Values estimated by a neural network for known or invented materials (not calculations)

ML-r²SCAN+U predicts that Sr9Ti4As2W3O27 (P-1) has a mean electron effective mass of 1.31 electron masses.
ML-r2SCAN gives the (1 0 3) surface plane of Rh12Co2Fe3Cr9 (I4/mmm) a work function of 4.29 eV.
ML-r²SCAN with HSE06's shift gives melt-quenched amorphous Ti0.6Si0.26Zr0.14O2 (remark: a learned potential made the glass; this method failed a lab check) an estimated Tauc gap of 4.25 eV.
ML-r2SCAN predicts that Ir5Al2Ga (Pbam) has a plasma frequency of 2.84 eV.